Gd$_{3}$Mg$_{2}$Na$_{3}$NiO$_{18}$W$_{3}$ (space group P1, no. 1) by ML-r2SCAN+U => predicted hydrostatic deformation potential of the gap (dE_g/dlnV) 1.26 eV
C$_{10}$H$_{8}$CuN$_{2}$O$_{6}$Mn$_{2}$ (space group P-1, no. 2) by ML-r2SCAN+rVV10 => predicted hydrostatic deformation potential of the gap (dE_g/dlnV) 1.29 eV
O$_{14}$P$_{5}$Sm (space group P2$_{1}$/c, no. 14) by ML-r2SCAN shifted to the HSE06 gap => direct-transition absorption onset at α = 10 × 10⁴ cm⁻¹ 8.86 eV
BrHOSr (space group P6$_{3}$mc, no. 186) by ML-r2SCAN+rVV10 => ab-plane effective electron mass 0.36 m_e